Neural-network predictions for materials that may not exist.

Calculations on Sr incorporated on the Ag sublattice (Sr_Ag) in rhombohedral K₃Ag₃As₂ (R-3m) with ML-r2SCAN+rVV10 with HSE06 band edges (remark: further charges may be stable) yield a transition level above valence band (+1/0) of 1.47 eV.

With ML-HSE06 hybrid DFT, we obtain for a Ba-on-Te antisite defect (Ba_Te) in monoclinic Ba₃BeGe₃Te₅S₂ (P2₁) (remark: further charges may be stable) a transition level above valence band (+1/0) of 1.00 eV.